| crystal | symmetry | system | functional | remark | result |
|---|---|---|---|---|---|
| a-Y0.5Ba0.26B0.24Ox | - | - | ML-r2SCAN+rVV10 | a learned potential made the glass | mass per unit volume 4.78 g/cm3 |
| tetragonal Tb6Ni2Ge12Te3C6 | #81 | - | ML-r²SCAN | - | free-carrier plasma frequency 2.49 eV |
| tetragonal CdMg14ZnO16 | #123 | - | ML-HSE | - | high-frequency dielectric constant 3.15 |
| orthorhombic ThPd | #63 | (110)-oriented surface | ML-r²SCAN | - | work function 3.26 eV |
| trigonal MgZrPt2Zn2 | #164 | - | ML-r²SCAN | - | predicted band-gap energy 0.00 eV |
| orthorhombic LiCuPO4 | #33 | - | ML-r²SCAN | - | static dielectric constant ε0 6.9 |
| orthorhombic SrSn4O9 | #59 | - | ML-r2SCAN, quasi-harmonic to first order | - | direction-averaged linear expansion coefficient αL(300 K) computed with the r2SCAN functional 5.7 10⁻⁶/K |
| amorphous Si62Mg17Y11Al10 oxynitride with 32% N | - | - | ML-r2SCAN+rVV10 | a learned potential made the glass | mass per unit volume 3.13 g/cm3 |
| trigonal scandium(III) sulfide (Sc2S3) | #163 | - | ML-HSE | - | predicted band-gap energy 2.37 eV |
| monoclinic Ba3MgSc2B2O10 | #10 | - | ML-r²SCAN | - | heat of formation -3.24 eV atom⁻¹ |
| a-Te0.39Sb0.34Se0.19P0.08 | - | - | ML-r2SCAN with HSE06's shift | a learned potential made the glass; this method failed a lab check | predicted Tauc bandgap Eg 0.80 eV |
| tetragonal Cr2Mo3Ga3 | #87 | (101)-oriented surface | ML-RPBE | - | E_ads of NH3 (RPBE) -0.77 eV |
| monoclinic Co2Ir3 | #12 | - | ML-r²SCAN | - | bulk modulus B 284 GPa |
| cubic KScC4N4 | #215 | - | ML-r²SCAN | - | shear modulus 5.8 GPa |
| a-Te0.57Ge0.23Se0.2 | - | - | ML-r2SCAN+rVV10 | a learned potential made the glass | Young's modulus 18.2 GPa |
| orthorhombic BaIn4Se7 | #31 | Se_In | ML-HSE | further charges may be stable | (0/+) level relative to the valence band maximum 0.77 eV |
| orthorhombic Sr2La4Mg9Cu9 | #38 | - | ML-r²SCAN | - | heat of formation -0.11 eV atom⁻¹ |
| orthorhombic LaBSe3 | #33 | - | ML-r²SCAN | - | CBM effective mass 3.2 m_e |
| β-Al0.75In0.5Ga0.75O3/β-Al1.25In0.25Ga0.5O3 heterostructure, (001) orientation, at the in-plane lattice constant of β-Al0.25In0.5Ga1.25O3 | - | - | an ML model of a dielectric-dependent hybrid + SOC | this method failed a lab check | electron barrier from β-Al0.75In0.5Ga0.75O3 into β-Al1.25In0.25Ga0.5O3 0.46 eV |
| rhombohedral LaY2Zr3Al2Ir3 | #166 | - | ML-r²SCAN | - | predicted band-gap energy 0.00 eV |
| trigonal Ca2Gd2O5 | #147 | at 300 K | ML-r²SCAN | - | isotopically pure κph 3.4 W/m·K |
| Mn3Al6Cd2Cu4P6N9 | C2/m | - | ML-HSE | - | predicted band-gap energy 0.14 eV |
| Sr2Mg2GeSi | P4mm | Mg vacancy | ML-r2SCAN with HSE06 band edges | further charges may be stable | (-/0) level relative to the valence band maximum 0.00 eV |
| cubic strontium pyroniobate (Sr2Nb2O7) | #227 | - | ML-HSE | - | predicted band-gap energy 2.64 eV |
| In6Bi | R-3 | - | ML-r2SCAN+rVV10 | - | free-carrier plasma frequency 7.31 eV |
| cubic LuMg | #221 | V_Mg^{0}, Mg-rich | ML-r²SCAN | - | E_f 1.59 eV |
| tetragonal Y3CoP2 | #123 | (110)-oriented surface | ML-r²SCAN | - | work function 3.42 eV |
| Be2SeS | P-4m2 | - | ML-r²SCAN | - | high-frequency dielectric constant 5.28 |
| Na3SbTe3 | P213 | - | ML-HSE | - | predicted band-gap energy 2.10 eV |
| amorphous Si50Ge29B21 oxide | - | - | ML-r²SCAN | a learned potential made the glass | static k value 4.21 |
| hexagonal WSe2 (0001) on 1:2 ordered perovskite Ba3MgNb2O9 (0001) | - | - | ML-r2SCAN+rVV10 | this method failed a lab check | W_sep 0.43 J m-2 |
| orthorhombic Sr2ZnSb2 | #72 | La_Sr | ML-r2SCAN+rVV10 with HSE06 band edges | further charges may be stable | (0/+) level relative to the valence band maximum 0.73 eV |